# A fitted model's guesses for real and hypothetical materials (not calculations)

When Bi(0001) deposited on TiSi-terminated Ti5Si3(0001) is calculated with ML-r2SCAN+rVV10 (remark: this method failed a lab check), the ideal work of separation (W_sep) is 1.28 J/m^2.

When Sr(111) deposited on Ni2Si(100) is calculated with ML-r2SCAN+rVV10 (remark: this method failed a lab check), the ideal work of separation (W_sep) is 2.29 J/m^2.

We ran ML-r2SCAN+rVV10 on Sn(100) deposited on MgB2(10−11) (remark: this method failed a lab check) and found that its ideal work of separation (W_sep) is 1.52 J/m^2.

When Pt(111) on LaAlO3(10−14) (rhombohedral perovskite structure) is calculated with ML-r2SCAN+rVV10 (remark: this method failed a lab check), the ideal work of separation (W_sep) is 1.35 J/m^2.

When Rh(001) deposited on Ta-terminated tungsten carbide-structured TaN(10−12) is calculated with ML-r2SCAN+rVV10 (remark: this method failed a lab check), the ideal work of separation (W_sep) is 5.46 J/m^2.

When Pt3Sn(111) deposited on W-terminated WC(0001) is calculated with ML-r2SCAN+rVV10 (remark: this method failed a lab check), the ideal work of separation (W_sep) is 4.68 J/m^2.

When Pt(111) deposited on WSi2(101) is calculated with ML-r2SCAN+rVV10 (remark: this method failed a lab check), the ideal work of separation (W_sep) is 4.45 J/m^2.

We ran ML-r2SCAN+rVV10 on Ru(0001) deposited on BaF2(110) (remark: this method failed a lab check) and found that its ideal work of separation (W_sep) is 0.48 J/m^2.

We ran ML-r2SCAN+rVV10 on Ti(0001) deposited on baddeleyite-structured ZrO2(111) (remark: this method failed a lab check) and found that its ideal work of separation (W_sep) is 2.73 J/m^2.

When Cd(0001) deposited on ZnGa2O4(001) is calculated with ML-r2SCAN+rVV10 (remark: this method failed a lab check), the ideal work of separation (W_sep) is 0.76 J/m^2.

We ran ML-r2SCAN+rVV10 on Pb(111) on N-ended MoN(11−20) (δ-MoN structure) (remark: this method failed a lab check) and found that its ideal work of separation (W_sep) is 0.64 J/m^2.

When Sn(100) deposited on Zr-terminated SrZrO3(010) is calculated with ML-r2SCAN+rVV10 (remark: this method failed a lab check), the ideal work of separation (W_sep) is 0.67 J/m^2.